Estimates, from a fitted model

ML-estimated band gap E_g [eV]
AsAuSe3 is 1.1
Cs3As0.6Sb0.4Se11Nb2 is 1.4
KZn2Fe3O7 is 1.9
C0.9Al0.1 is 1.7
Ca2ZrTl2S5 is 1.9
Sn0.1Ge0.9Se is 1.1
LuSe0.95S0.05I is 2.9
Cs0.1Na0.9B15 is 0.38